Estimated by a model fitted to DFT

Formula; Method; Remark; Work of separation per unit area [J m-2]
CuPN₂(101)/GaO₂H(100) interface; ML-estimated r2SCAN+rVV10; -; 0.7
Immm Li2PdO2(011) on R-3m CuAlO2(11-20); ML-estimated r2SCAN+rVV10; -; 1.7
Pb(100)/Cs₂ZrCl₆(110) interface; ML-estimated r2SCAN+rVV10; this method failed a lab check: work of separation; 0.2
Fd-3m YNi2(100) on Fm-3m Al(100); ML-estimated r2SCAN+rVV10; -; 3.5
Sn(110)/LaAsTe(100) interface; ML-estimated r2SCAN+rVV10; this method failed a lab check: work of separation; 1.1
V₂AlC(0001)/Ag₃Sn(100) interface; ML-estimated r2SCAN+rVV10; -; 3.5
Pnma PtGe(101) on P63/mmc BN(0001); ML-estimated r2SCAN+rVV10; this method failed a lab check: work of separation; 0.4
TiB(101)/hexagonal La(0001) interface; ML-estimated r2SCAN+rVV10; -; 2.9
TaB₂(0001)/YGa₂(10-11) interface; ML-estimated r2SCAN+rVV10; -; 3.7
NbPd₃(101)/NbAs(001) interface; ML-estimated r2SCAN+rVV10; -; 5
Sr₃V₂O₈(0001)/MnF₂(101) interface; ML-estimated r2SCAN+rVV10; -; 0.7
Pm-3m PaIr3(100) on P42/mnm TiO2(100); ML-estimated r2SCAN+rVV10; this method failed a lab check: work of separation; 1.8